## tetragonal LaAlAs2O8 (I-4, no. 82)
ML-r2SCAN results
remark: without LO-TO splitting
highest phonon wavenumber at q = 0 (without LO–TO splitting): 889 cm-1

## Sc4Si2O7S3 (I41/amd)
ML-r2SCAN results
remark: without LO-TO splitting
highest phonon wavenumber at q = 0 (without LO–TO splitting): 1016 cm-1

## orthorhombic FeSrSbO5 (Pbam, no. 55)
ML-r2SCAN results
remark: without LO-TO splitting
highest phonon wavenumber at q = 0 (without LO–TO splitting): 758 cm-1

## monoclinic NaSc8N4H7F20 (Pm, no. 6)
ML-r2SCAN results
remark: without LO-TO splitting
highest phonon wavenumber at q = 0 (without LO–TO splitting): 3515 cm-1

## triclinic In3YH4O8 (P-1, no. 2)
ML-r2SCAN+U results
remark: without LO-TO splitting
highest phonon wavenumber at q = 0 (without LO–TO splitting): 3169 cm-1

## trigonal PdAg2Cs3F9 (P-3m1, no. 164)
ML-r2SCAN results
remark: without LO-TO splitting
highest phonon wavenumber at q = 0 (without LO–TO splitting): 450 cm-1

## monoclinic CoMnP2O8 (P21/m, no. 11)
ML-r2SCAN+U results
remark: without LO-TO splitting
highest phonon wavenumber at q = 0 (without LO–TO splitting): 1196 cm-1

## monoclinic TiSc2O5 (C2/m, no. 12)
ML-r2SCAN+U results
remark: without LO-TO splitting
highest phonon wavenumber at q = 0 (without LO–TO splitting): 802 cm-1

## trigonal CrGa3Te6 (P-31m, no. 162)
ML-r2SCAN+rVV10 results
remark: without LO-TO splitting
highest phonon wavenumber at q = 0 (without LO–TO splitting): 263 cm-1

## rhombohedral TmRbSe2 (R-3m, no. 166)
ML-r2SCAN+rVV10 results
remark: without LO-TO splitting
highest phonon wavenumber at q = 0 (without LO–TO splitting): 186 cm-1

## rhombohedral Ti3Li3TeO12 (R3, no. 146)
ML-r2SCAN results
remark: without LO-TO splitting
highest phonon wavenumber at q = 0 (without LO–TO splitting): 826 cm-1

## monoclinic tetraarsenic pentasulfide (P21/m, no. 11)
ML-r2SCANh results
remark: without LO-TO splitting
highest phonon wavenumber at q = 0 (without LO–TO splitting): 412 cm-1

## monoclinic GaAsSe4 (P2/m, no. 10)
ML-r2SCAN+rVV10 results
remark: without LO-TO splitting
highest phonon wavenumber at q = 0 (without LO–TO splitting): 272 cm-1

## orthorhombic Co2Er3Ge3 (Cmcm, no. 63)
ML-r2SCAN results
remark: without LO-TO splitting
highest phonon wavenumber at q = 0 (without LO–TO splitting): 264 cm-1

## RbMg4Bi2Sb (P4/mmm)
ML-r2SCAN results
remark: without LO-TO splitting
highest phonon wavenumber at q = 0 (without LO–TO splitting): 267 cm-1

## orthorhombic CdTbCsSe3 (Cmcm, no. 63)
ML-r2SCAN+rVV10 results
remark: without LO-TO splitting
highest phonon wavenumber at q = 0 (without LO–TO splitting): 209 cm-1

## orthorhombic PbTlPS4 (Pnma, no. 62)
ML-r2SCAN+rVV10 results
remark: without LO-TO splitting
highest phonon wavenumber at q = 0 (without LO–TO splitting): 560 cm-1

## orthorhombic Pu3O8 (Cmcm, no. 63)
ML-r2SCAN+U results
remark: without LO-TO splitting
highest phonon wavenumber at q = 0 (without LO–TO splitting): 751 cm-1

## NaOH4 (Pnma)
ML-r2SCAN results
remark: without LO-TO splitting
highest phonon wavenumber at q = 0 (without LO–TO splitting): 3593 cm-1

## orthorhombic SnMg3Cs2P4 (Ibam, no. 72)
ML-r2SCAN+rVV10 results
remark: without LO-TO splitting
highest phonon wavenumber at q = 0 (without LO–TO splitting): 370 cm-1

## tetragonal GdBS3 (I4/mmm, no. 139)
ML-r2SCAN results
remark: without LO-TO splitting
highest phonon wavenumber at q = 0 (without LO–TO splitting): 856 cm-1

## K3VO3S (P21/m)
ML-r2SCAN results
remark: without LO-TO splitting
highest phonon wavenumber at q = 0 (without LO–TO splitting): 900 cm-1

## tetragonal Ti2SrBa2O7 (P4/nmm, no. 129)
ML-r2SCAN results
remark: without LO-TO splitting
highest phonon wavenumber at q = 0 (without LO–TO splitting): 722 cm-1

## Sr5MgS6 (C2/m)
ML-r2SCAN results
remark: without LO-TO splitting
highest phonon wavenumber at q = 0 (without LO–TO splitting): 270 cm-1

## orthorhombic B2AlO5 (Pnma, no. 62)
ML-r2SCAN+U results
remark: without LO-TO splitting
highest phonon wavenumber at q = 0 (without LO–TO splitting): 1612 cm-1

## InBS3 (Cmc21)
ML-r2SCAN+rVV10 results
remark: without LO-TO splitting
highest phonon wavenumber at q = 0 (without LO–TO splitting): 774 cm-1

## orthorhombic SrAl6Co14As2Rh5 (Immm, no. 71)
ML-r2SCAN results
remark: without LO-TO splitting
highest phonon wavenumber at q = 0 (without LO–TO splitting): 385 cm-1

## tetragonal TaCs2O4 (I4/mmm, no. 139)
ML-r2SCAN results
remark: without LO-TO splitting
highest phonon wavenumber at q = 0 (without LO–TO splitting): 703 cm-1

## MgCrSi2 (R-3m)
ML-r2SCAN+U results
remark: without LO-TO splitting
highest phonon wavenumber at q = 0 (without LO–TO splitting): 402 cm-1

## cubic HgAg6Br8 (Fm-3m, no. 225)
ML-r2SCAN results
remark: without LO-TO splitting
highest phonon wavenumber at q = 0 (without LO–TO splitting): 150 cm-1

## rhombohedral BiAu3O6 (R-3, no. 148)
ML-HSE06 results
remark: without LO-TO splitting
highest phonon wavenumber at q = 0 (without LO–TO splitting): 702 cm-1

## hexagonal Fe3InCr4O12 (P-6, no. 174)
ML-r2SCAN results
remark: without LO-TO splitting
highest phonon wavenumber at q = 0 (without LO–TO splitting): 707 cm-1